Calculated results with some random noise added

approximate HSE run on c-elemental silicon, Bi–Zn complex (Bi_Si–Zn_Si) finished: transition level above valence band (0/-1) = 0.26 eV
approximate HSE run on α-Al2O3 (R-3c), Ca on Al's site next to Ge on Al's site (remark: some electrons of Ca_Al–Ge_Al(-3) may be the host's own; some electrons of Ca_Al–Ge_Al(-4) may be the host's own) finished: transition level above valence band (-3/-4) = 7.91 eV